Surrogate-model predictions for known or invented materials

* BeTi on amorphous ZrO2 with 7 O/nm² between them: ML-r2SCAN meta-GGA (remark: a learned potential made the glass; this method failed a lab check) effective workfunction Φ_eff 3.73 eV
* Mg2BaZnS4 in R-3m, at 300 K: ML-r2SCAN+rVV10 k_L (no isotope scattering) 2.57 W/m-K
* Cs3ErSi3O8(OH)2 in Pnma: ML-r2SCAN meta-GGA (remark: 4f levels left out) estimated band gap 5.18 eV
* strontium zirconate/Sr0.5Pb0.5Sn0.5Ge0.5O3 heterostructure on a (001) PbSnO3 substrate: an ML model of a dielectric-dependent hybrid+SOC (remark: this method failed a lab check) conduction-band edge of Sr0.5Pb0.5Sn0.5Ge0.5O3 above that of SrZrO3 -2.63 eV
* La3YS6 in P21/m: ML-r2SCAN+rVV10 estimated band gap 1.36 eV
* platinum ditelluride/monolayer hafnium disulfide contact: ML-r2SCAN+rVV10 with HSE06 band edges (remark: this method failed a lab check) n-type Schottky barrier 0.25 eV
* Tl4RhSbCl12 in P4/mmm: ML-r2SCAN+rVV10 hole effective mass 2.43 mₑ
* (021) CaY2Ge4O12 surface in Cmme: ML-r2SCAN meta-GGA IP 6.48 eV
* AlGaAs (Al content 75%)/InAlAs (In content 25%) heterostructure on a (110) MgS0.6875Se0.3125 substrate: ML-HSE06+SOC (remark: this method failed a lab check) conduction-band edge of In0.25Al0.75As above that of Al0.75Ga0.25As -0.06 eV
* La4In8Cu3Ni4Rh in P1: ML-r2SCAN meta-GGA shear modulus of elasticity 31.0 GPa
* monolayer MoS2 on Co(0001): ML-r2SCAN+rVV10 with HSE06 band edges (remark: this method failed a lab check) n-type Schottky barrier 0.68 eV
* In2GeTe2SeS in P-1: ML-r2SCAN+rVV10 (remark: without LO-TO splitting) top zone-centre optical mode 297 cm⁻¹
* Fd-3m LiGa(100) on P4/nmm BaHBr(001): ML-r2SCAN+rVV10 (remark: this method failed a lab check) ideal work of separation 0.37 J m⁻²
* P63/mmc osmium(0001) contact on F-43m zinc sulfide (110): ML-r2SCAN+rVV10 with HSE06 band edges (remark: this method failed a lab check) n-type Schottky barrier 0.88 eV
* La0.6Mg0.4O1.3/4H-SiC interface: ML-r2SCAN with hybrid band edges (remark: a learned potential made the glass; this method failed a lab check) conduction-band offset ΔE_c (La0.6Mg0.4O1.3 minus 4H-SiC) 0.16 eV
* Sr2SnO3 in P21/c, strontium–tin anti-site defect pair, charge: 0: ML-r2SCAN meta-GGA formation energy of a pair of neighbouring anti-site defects 2.09 eV
* Ba7PdAu4 in Cm: ML-r2SCAN meta-GGA bulk modulus B 22.0 GPa
* CdAlPS in Pbam: ML-r2SCAN meta-GGA bulk modulus B 69 GPa
* HfTa4WAs6 in P3m1: ML-r2SCAN meta-GGA bulk modulus B 176 GPa
* AuK4GeO4(NH2) in C2: ML-r2SCAN meta-GGA estimated band gap 2.60 eV
* (130) Ba2CuMo2F14 surface in C2/c: ML-r2SCAN meta-GGA γ_surf 0.35 J m⁻²
* Sn4B11O20F in Cmc21: ML-r2SCAN meta-GGA hole effective mass 3.7 mₑ
* BaY2MnS5 in I4/mcm: ML-GW (G0W0@r2SCAN) estimated band gap 2.46 eV
* Fe5Ru3 in Im-3m: ML-r2SCAN, quasi-harmonic to first order direction-averaged linear expansion coefficient α_L(300 K) computed with the r2SCAN functional 8.6 10⁻⁶/K